Approximate values from a learned model for materials that may not exist (not calculations).

Calculations on AlGaAs (Al content 81.25%)/In0.25Al0.375Ga0.375As, (001) orientation, at the in-plane lattice constant of InP with ML-HSE06 with spin–orbit coupling (remark: this method failed a lab check) yield a barrier height for holes going from Al0.8125Ga0.1875As to In0.25Al0.375Ga0.375As of -0.17 eV.

With ML-r2SCAN+rVV10, we obtain for the TiOSe homobilayer (remark: this method failed a lab check) a W_sep of 0.317 J/m2.

Calculations on SrAs2O6 (space group C2/c) with ML-DFT (r2SCAN) (remark: without LO-TO splitting) yield a highest phonon wavenumber at q = 0 (without LO–TO splitting) of 937 cm⁻¹.

Calculations on BaGa4Sb3Au4 (space group P213) with ML-DFT (r2SCAN) yield a room-temperature resistivity of 65 μΩ·cm.